orthorhombic calcium uranium oxide (CaUO4) (Imma) / ML-r2SCAN+U, with HSE06's ε∞ / static dielectric constant: 16.4
cubic Ir (Fm-3m), single palladium impurity atom / ML-DFT-r2SCAN / ΔH_sol (elemental solute reference): 0.63 eV
amorphous Ge22.44Nb8.65Ga0.96O67.95 / ML-DFT-r2SCAN (remark: a learned potential made the glass) / static dielectric constant: 8.4
amorphous Si–La–O–N (30 at.% Si, 10 at.% La, 30 at.% O and 30 at.% N) / ML-DFT-r2SCAN (remark: a learned potential made the glass) / static dielectric constant: 12.0
CdZnTe2(001)/CrP2 interface / ML-r2SCAN with HSE06 band edges (remark: this method failed a lab check) / n-type Schottky barrier height: 0.85 eV
1L-PdSe2 supported on AuAl2(111) / ML-r2SCAN+rVV10 with HSE06 band edges (remark: this method failed a lab check) / n-type Schottky barrier height: 0.93 eV
cubic TiNiSn(100) with a hexagonal Ru(10-11) overlayer / ML-r2SCAN+rVV10 with HSE06 band edges (remark: this method failed a lab check) / n-type Schottky barrier height: 0.20 eV
largely disordered Tl/Al2O3 / ML-DFT-r2SCAN (remark: a learned potential made the glass; this method failed a lab check) / eWF: 3.75 eV
monoclinic Ba3Ta4Nb2Pd3O24 (C2/m) / ML-r2SCAN+U (remark: without LO-TO splitting) / highest phonon wavenumber at q = 0 (without LO–TO splitting): 899 cm-1
junction between β-Al0.75Ga1.25O3 and β-Al1.5In0.5O3, pseudomorphic on β-Al1.25In0.5Ga0.25O3(001) / an ML model of a dielectric-dependent hybrid with spin–orbit coupling (remark: this method failed a lab check) / conduction band offset E_c(second layer) − E_c(first layer): 0.21 eV
Ti2MoAs (Ama2) / ML-DFT-r2SCAN / bulk elastic modulus: 176 GPa
Si(001)/LaCu2 interface, with As segregation / ML-DFT-r2SCAN / specific interfacial energy: -0.63 J/m2